Estimates, from a fitted model

# ML-estimated band gap energy [eV]; ML-estimated volume per atom [Å³]; ML-estimated bulk modulus [GPa]; ML-estimated shear modulus [gigapascals]; ML-estimated high-frequency permittivity
Pb0.8Hg0.2Se: 0.41, 28.1, 51, 22.0, 19.7
NaYN2O7: 4.44, 12.35, 39.9, 17.8, 2.61
Cs3Sb0.2Bi1.8Cl9: 3.04, 33.5, 13.8, 7.5, 3.51
CsGdZnTe2.91S0.09: 2.10, 35.8, 21.0, 12.4, 6.4
B2P3Rb3: 2.18, 28.5, 18.4, 8.8, 4.49
Al0.9Ga0.1As0.85Sb0.15: 1.81, 23.6, 71, 39.9, 8.7
C3F2K2O9Sr3: 6.44, 14.81, 53, 25.0, 2.47
SrAg2GeSe4 (I-42m): 1.36, 25.3, 41.2, 15.2, 7.2